# ML estimates for possibly hypothetical materials

ML-r²SCAN+rVV10 run on LaAlO3 (10−14) with an Os (0001) overlayer (remark: this method failed a lab check) finished: work of interfacial separation per unit area = 1.4 J m-2
ML-r²SCAN+rVV10 run on WSi-terminated W5Si3 (110) with a W (110) overlayer (remark: this method failed a lab check) finished: work of interfacial separation per unit area = 5.3 J m-2
ML-r²SCAN+rVV10 run on B-terminated ReB2 (0001) with an Al3Sc (111) overlayer (remark: this method failed a lab check) finished: work of interfacial separation per unit area = 2.6 J m-2
ML-r²SCAN+rVV10 run on α-cristobalite-structured SiO2 (111) with a RuAl (110) overlayer (remark: this method failed a lab check) finished: work of interfacial separation per unit area = 0.9 J m-2